Estimated by a model fitted to DFT

* Nb2Se3 (10-1) (P21/m) on bismuth iridate (100) (Fd-3m): ML-estimated r2SCAN+rVV10 interface separation energy 0.66 J/m^2
* VIr3 (100) (Pm-3m) on LaCuO3 (01-12) (R-3c): ML-estimated r2SCAN+rVV10 interface separation energy 5.92 J/m^2
* HgIn (01-12) (R-3m) on bismuth (01-12) (R-3m): ML-estimated r2SCAN+rVV10 interface separation energy 0.77 J/m^2
* silver bromide (100) (Fm-3m) on zinc selenide (110) (F-43m): ML-estimated r2SCAN+rVV10 interface separation energy 0.38 J/m^2
* Ta(110) on ZnAl2O4(001) (spinel structure): ML-estimated r2SCAN+rVV10 (remark: this method failed a lab check: a work of adhesion's change between two substrates) work of interfacial separation per unit area 1.74 J/m^2
* PtSn2 (110) (Fm-3m) on yttrium disilicide (103) (I41/amd): ML-estimated r2SCAN+rVV10 interface separation energy 1.25 J/m^2
* thallium (0001)/calcium tungstate (001) (scheelite structure): ML-estimated r2SCAN+rVV10 (remark: this method failed a lab check: a work of adhesion's change between two substrates) work of interfacial separation per unit area 0.36 J/m^2
* trinickel phosphide (110) (I-4) on barium peroxide (110) (I4/mmm): ML-estimated r2SCAN+rVV10 (remark: this method failed a lab check: work of separation) interface separation energy 0.87 J/m^2
* CuAl (001) (C2/m) on barium sulfide (100) (Fm-3m): ML-estimated r2SCAN+rVV10 (remark: this method failed a lab check: work of separation) interface separation energy 1.01 J/m^2
* Ta3B2 (100) (P4/mbm) on SrNiF6 (11-20) (R-3m): ML-estimated r2SCAN+rVV10 (remark: this method failed a lab check: work of separation) interface separation energy 4.67 J/m^2
* indium antimonide (110) (F-43m) on barium hydride (011) (Pnma): ML-estimated r2SCAN+rVV10 interface separation energy 0.92 J/m^2
* Im-3m W(110) on R-3m RbPrSe2(10-11): ML-estimated r2SCAN+rVV10 (remark: this method failed a lab check: work of separation) interface separation energy 1.1 J/m^2
* iron platinum (001) (P4/mmm) on PtSn (10-10) (P63/mmc): ML-estimated r2SCAN+rVV10 interface separation energy 2.76 J/m^2
* Fm-3m Th(100) on Fm-3m NaCl(100): ML-estimated r2SCAN+rVV10 (remark: this method failed a lab check: work of separation) interface separation energy 0.31 J/m^2
* Zr5Te4 (100) (I4/m) on V3Ge (110) (Pm-3n): ML-estimated r2SCAN+rVV10 interface separation energy 2.27 J/m^2
* strontium tungstate (001) (I41/a) on potassium azide (001) (I4/mcm): ML-estimated r2SCAN+rVV10 interface separation energy 0.51 J/m^2